These calculated values have been blurred a little, so none is exact.

According to approximate r2SCAN+rVV10 with HSE06 band edges, the ΔEc (Pb2O3 relative to CuAlSe2) for P21/c Pb2O3(100) on I-42d CuAlSe2(110) equals about -1.5 eV.
Next is the rhombohedral Al4C3(0001)/cubic AgBr(100) interface, where approximate r2SCAN+rVV10 with HSE06 band edges puts the ΔEc (Al4C3 relative to AgBr) at about 0.07 eV.
The approximate r2SCAN+rVV10 with HSE06 band edges functional places the ΔEc (HgCdTe2 relative to Zn3P2) for the tetragonal HgCdTe2(100) [zincblende (110)]/tetragonal Zn3P2(100) interface at -1.3 eV.
Approximate r2SCAN+rVV10 with HSE06 band edges puts the ΔEc (LiI relative to RuSi) for the cubic LiI(100)/cubic RuSi(100) interface at 2.84 eV.
For the ΔEc (Ta3N5 relative to Bi2GeO5) of the orthorhombic Ta3N5(110)/orthorhombic Bi2GeO5(100) interface, approximate r2SCAN+rVV10 with HSE06 band edges yields about 0.03 eV.
Modelling P42/mnm GeO2(100) on I-43d Bi4Si3O12(110) with approximate r2SCAN+rVV10 with HSE06 band edges, one finds that the ΔEc (GeO2 relative to Bi4Si3O12) is about -1.32 eV.
The predicted ΔEc (Ba4As2O relative to GaSb) for the tetragonal Ba4As2O(001)/cubic GaSb(110) interface, using approximate r2SCAN+rVV10 with HSE06 band edges, is 0.47 eV.
Within the approximate r2SCAN+rVV10 with HSE06 band edges approximation, the ΔEc (Lu2O3 relative to Ba2HfS4) for the cubic Lu2O3(100)/tetragonal Ba2HfS4(001) interface takes the value 2.4 eV.
Method: approximate r2SCAN+rVV10 with HSE06 band edges; property: ΔEc (Si2N2O relative to MoSe2); structure: the orthorhombic Si2N2O(010)/hexagonal MoSe2(0001) interface; value: 3.08 eV.
The table lists the approximate r2SCAN+rVV10 with HSE06 band edges ΔEc (ScVO4 relative to InGaSb2) for I41/amd ScVO4(100) on P-4m2 InGaSb2(100) [zincblende (110)] as 0.04 eV.
With exchange and correlation described by approximate r2SCAN+rVV10 with HSE06 band edges, the ΔEc (Al2O3 relative to HfSe3) for the monoclinic Al2O3(100)/monoclinic HfSe3(001) interface is about 4.51 eV.
For the orthorhombic Sr2SnS4(100)/hexagonal CdSe(10-10) interface, we find the approximate r2SCAN+rVV10 with HSE06 band edges ΔEc (Sr2SnS4 relative to CdSe) to be 2.1 eV.
The approximate r2SCAN+rVV10 with HSE06 band edges prediction for the ΔEc (LaAlO3 relative to LaFeO3) of the rhombohedral LaAlO3(10-14)/orthorhombic LaFeO3(100) interface is 1.2 eV.
The approximate r2SCAN+rVV10 with HSE06 band edges value of the ΔEc (CdCl2 relative to CaCd2As2) for R-3m CdCl2(0001) on P-3m1 CaCd2As2(0001) is -0.9 eV.
In the case of the monoclinic Al2O3(100)/cubic BeTe(110) interface, the ΔEc (Al2O3 relative to BeTe) from approximate r2SCAN+rVV10 with HSE06 band edges is about 0.75 eV.
For the orthorhombic FeSe2(101)/orthorhombic BaZnOS(010) interface, the ΔEc (FeSe2 relative to BaZnOS) at the approximate r2SCAN+rVV10 with HSE06 band edges level of theory is -0.1 eV.
The approximate r2SCAN+rVV10 with HSE06 band edges data give the ΔEc (YOF relative to BiOBr) for the rhombohedral YOF(0001)/tetragonal BiOBr(001) interface as 4.07 eV.
